A C(Se) center in tetragonal SnZn2Se4 in I-42m (under the most favorable growth conditions for the defect) was studied in ML-r²SCAN+rVV10 with HSE06 band edges (remark: further charges may be stable), where its formation energy with Fermi level in mid gap equals 4.58 eV.

A H(i) center in hexagonal Ta6O19Te2 in P63/m (under the most favorable growth conditions for the defect) was studied in ML-r²SCAN+rVV10 with HSE06 band edges (remark: further charges may be stable), where its formation energy with Fermi level in mid gap equals 0.12 eV.

monoclinic ordered Ba0.5Ca0.5MgP2O7 in P21/c was studied in ML-r2SCAN, where its static permittivity equals 7.7.

Within ML-PBEsol, tetragonal YLa2 in I4/mmm is found to have an energy of formation of 0.04 eV/atom.

orthorhombic rubidium monophosphide (112) in P212121 was studied in ML-r²SCAN+rVV10, where its surface energy equals 0.35 J/m2.

The (111) surface of Bi3TiO7 in C2221 was studied in ML-r2SCAN, where its work function equals 5.35 eV.

rhombohedral Sc6SO12 in R-3 was studied in ML-r2SCAN, where its electronic permittivity equals 4.37.

orthorhombic RuTa3Y3N6 (111) in Cmmm was studied in ML-r2SCAN, where its work function equals 3.01 eV.

Within ML-r2SCAN, NaHgGaF6 in P-31c is found to have an estimated band gap of 3.46 eV.

Within ML-HSE06, a Cr(In) center in cubic indium nitride (remark: further charges may be stable) is found to have a transition level above valence band (0/-1) of 0.99 eV.

Within ML-r²SCAN+rVV10, the B2 VTc(100)/rhombohedral Ni3S2(10-11) interface (remark: this method failed a lab check) is found to have a work of separation of 3.81 J/m².

crystalline Ni3Pt on top of a-HfSiO4 was studied in ML-r2SCAN (remark: a learned potential made the glass; this method failed a lab check), where its effective work function equals 5.04 eV.